ML estimates for materials that may not exist:

V3Pt/Cd2SeTe(001) metal-semiconductor junction by ML-r²SCAN with HSE06 band edges (remark: this method failed a lab check) → electron barrier 0.11 eV
MoIr3/Ge(110) metal-semiconductor junction by ML-r²SCAN with HSE06 band edges (remark: this method failed a lab check) → electron barrier 0.50 eV
CoGa3/AlGaN2(10-10) metal-semiconductor junction by ML-r²SCAN with HSE06 band edges (remark: this method failed a lab check) → electron barrier 1.85 eV
Ta5B6 on Si(110), with segregated Se by ML-r²SCAN with HSE06 band edges (remark: this method failed a lab check) → electron barrier 0.34 eV
Nb3Se4/AlGaAs2(001) metal-semiconductor junction by ML-r²SCAN with HSE06 band edges (remark: this method failed a lab check) → electron barrier 1.06 eV
Pt3Si/AlGaSb2(110) metal-semiconductor junction by ML-r²SCAN with HSE06 band edges (remark: this method failed a lab check) → electron barrier 0.47 eV
Ta2Se/AlGaN2(0001) metal-semiconductor junction by ML-r²SCAN with HSE06 band edges (remark: this method failed a lab check) → electron barrier 0.96 eV
YPd3/diamond(100) metal-semiconductor junction by ML-r²SCAN with HSE06 band edges (remark: this method failed a lab check) → electron barrier 4.38 eV
HfW2/Si(110) metal-semiconductor junction by ML-r²SCAN with HSE06 band edges (remark: this method failed a lab check) → electron barrier 0.35 eV
V2AlC/Si(111) metal-semiconductor junction, with segregated Bi by ML-r²SCAN with HSE06 band edges (remark: this method failed a lab check) → electron barrier 0.29 eV
ZrRh3/Ge(110) metal-semiconductor junction by ML-r²SCAN with HSE06 band edges (remark: this method failed a lab check) → electron barrier 0.58 eV
YRh2/Si(110) metal-semiconductor junction, with segregated Au by ML-r²SCAN with HSE06 band edges (remark: this method failed a lab check) → electron barrier 0.55 eV